Output of a DFT surrogate (not first-principles results).

non-crystalline SnO2-Ga2O3-In2O3 (molar ratio 73.4:16.5:10.1) by ML-r2SCAN meta-GGA (remark: a learned potential made the glass) → εs 14.2
amorphous B61Y39 oxynitride with 28% N by ML-r2SCAN meta-GGA (remark: a learned potential made the glass) → εs 11.2
non-crystalline Si15Sb56S29 (at.%) by ML-r2SCAN meta-GGA (remark: a learned potential made the glass) → εs 24.1
non-crystalline Ta2O5–Lu2O3–TiO2 (63.2 mol% Ta2O5, 12.3 mol% Lu2O3, 24.6 mol% TiO2) by ML-r2SCAN meta-GGA (remark: a learned potential made the glass) → εs 18.8
non-crystalline Ge14Sb25Se61 (at.%) by ML-r2SCAN meta-GGA (remark: a learned potential made the glass) → εs 16.9
amorphous Ga18Sb27Se55 by ML-r2SCAN meta-GGA (remark: a learned potential made the glass) → εs 21.9
non-crystalline GeO2–Al2O3–SrO (63.4 mol% GeO2, 24.2 mol% Al2O3, 12.4 mol% SrO) by ML-r2SCAN meta-GGA (remark: a learned potential made the glass) → εs 8.2
amorphous Hf55Sc45 oxynitride with 50% N by ML-r2SCAN meta-GGA (remark: a learned potential made the glass) → εs 24.5